{"formula": "amorphous Ge23Se43S34", "xc": "ML-r2SCAN+D3", "remark": "a learned potential made the glass", "estimated electronic gap not counting tail states [eV]": 2.03}
{"formula": "amorphous Ga25Se75", "xc": "ML-r2SCAN+D3", "remark": "a learned potential made the glass", "estimated electronic gap not counting tail states [eV]": 1.34}
{"formula": "Si0.67Te0.05Se0.28 glass", "xc": "ML-r2SCAN+D3", "remark": "a learned potential made the glass", "estimated electronic gap not counting tail states [eV]": 1.62}
{"formula": "Ga0.18As0.13Te0.38S0.31 glass", "xc": "ML-r2SCAN+D3", "remark": "a learned potential made the glass", "estimated electronic gap not counting tail states [eV]": 1.16}
{"formula": "aluminum silicon oxynitride glass (Si/(Al+Si) = 0.5, N/(N+O) = 0.11)", "xc": "ML-HSE06", "remark": "a learned potential made the glass", "estimated band gap including tail states [eV]": 4.81}
{"formula": "Al0.48Y0.3Sc0.13Si0.09O1.55 glass", "xc": "ML-r²SCAN", "remark": "a learned potential made the glass", "estimated band gap including tail states [eV]": 4.32}
{"formula": "Ge0.52As0.13S0.35 glass", "xc": "ML-r2SCAN+D3", "remark": "a learned potential made the glass", "estimated electronic gap not counting tail states [eV]": 1.36}
{"formula": "amorphous As11Sb26Te46Se17", "xc": "ML-r2SCAN+D3", "remark": "a learned potential made the glass", "estimated electronic gap not counting tail states [eV]": 1.04}
{"formula": "Si0.42La0.34Y0.24O1.71 glass", "xc": "ML-HSE06", "remark": "a learned potential made the glass", "estimated band gap including tail states [eV]": 5.64}
{"formula": "Si0.26Sb0.62S0.12 glass", "xc": "ML-r2SCAN+D3", "remark": "a learned potential made the glass", "estimated electronic gap not counting tail states [eV]": 1.14}
{"formula": "amorphous Se94Pt6 oxide", "xc": "ML-r²SCAN", "remark": "a learned potential made the glass", "estimated band gap including tail states [eV]": 2.84}
{"formula": "silicon strontium yttrium oxynitride glass (Sr/(Si+Sr+Y) = 0.33, Y/(Si+Sr+Y) = 0.14, N/(N+O) = 0.32)", "xc": "ML-HSE06", "remark": "a learned potential made the glass", "estimated band gap including tail states [eV]": 4.07}
{"formula": "Ge0.25Sb0.19Se0.56 glass", "xc": "ML-HSE06", "remark": "a learned potential made the glass", "estimated electronic gap not counting tail states [eV]": 1.99}
{"formula": "Ga0.11Ge0.05Se0.84 glass", "xc": "ML-HSE06", "remark": "a learned potential made the glass", "estimated electronic gap not counting tail states [eV]": 1.98}
{"formula": "Si0.24Sb0.37Te0.23Se0.16 glass", "xc": "ML-HSE06", "remark": "a learned potential made the glass", "estimated electronic gap not counting tail states [eV]": 1.50}
{"formula": "Si0.15Te0.26Se0.59 glass", "xc": "ML-r2SCAN+D3", "remark": "a learned potential made the glass", "estimated electronic gap not counting tail states [eV]": 1.42}
{"formula": "Si0.81Ta0.14Al0.05O2.04 glass", "xc": "ML-HSE06", "remark": "a learned potential made the glass", "estimated band gap including tail states [eV]": 5.32}
{"formula": "Ga0.03As0.36Se0.61 glass", "xc": "ML-r2SCAN+D3", "remark": "a learned potential made the glass", "estimated electronic gap not counting tail states [eV]": 1.66}
{"formula": "amorphous Si76Sc24 oxynitride with 40% N", "xc": "ML-HSE06", "remark": "a learned potential made the glass", "estimated band gap including tail states [eV]": 4.18}
{"formula": "Si0.58Ta0.38Y0.04O2.17 glass", "xc": "ML-HSE06", "remark": "a learned potential made the glass", "estimated band gap including tail states [eV]": 5.13}
{"formula": "Si0.69Mg0.31O1.69 glass", "xc": "ML-r²SCAN", "remark": "a learned potential made the glass", "estimated band gap including tail states [eV]": 4.39}
{"formula": "Ge0.19Te0.65Se0.16 glass", "xc": "ML-r2SCAN+D3", "remark": "a learned potential made the glass", "estimated electronic gap not counting tail states [eV]": 1.04}
{"formula": "Si0.58Al0.36Sr0.06O1.76 glass", "xc": "ML-r²SCAN", "remark": "a learned potential made the glass", "estimated band gap including tail states [eV]": 4.56}
{"formula": "Ga-S glass (50 at.% S, balance Ga)", "xc": "ML-HSE06", "remark": "a learned potential made the glass", "estimated electronic gap not counting tail states [eV]": 2.86}